Neural-network predictions for possibly hypothetical materials.

According to ML-HSE06, a K dopant on a Ba site (KBa) in BaGa2Si2O8 (C2/c) (remark: further charges may be stable) has an acceptor ionization energy (0/-1) of 0.67 eV.
According to ML-RPBE, the (010) facet of titanium lead oxide (TiPbO4) (Cmmm) has a hydrogen adsorption energy calculated with the RPBE functional of -1.21 eV.
At the ML-r²SCAN+rVV10 level, LaAgTeSe (P-1) (at 300 K) shows an isotopically pure lattice thermal conductivity of 1.00 W m⁻¹ K⁻¹.
At the ML-r²SCAN level, La4Mg3Ga9 intermetallic (P6_3/mmc) shows a bulk resistivity at room temperature of 77 μΩ·cm.
According to ML-r²SCAN, Ag3Au2Sn intermetallic (Fddd) has a bulk resistivity at room temperature of 11.2 μΩ·cm.
According to ML-r²SCAN+rVV10, a-In46As8Te16Se30 (remark: a learned potential made the glass) has a mass density of 5.86 g/cm³.
At the ML-r²SCAN level, Ta15Tc14Ge9O35 (P-4) shows a bulk modulus K of 212 GPa.
At the ML-r²SCAN level, holmium lutetium fluoride (HoLuF6) (Fm-3m) (remark: without LO-TO splitting) shows a highest Γ-point phonon frequency of 586 cm^-1.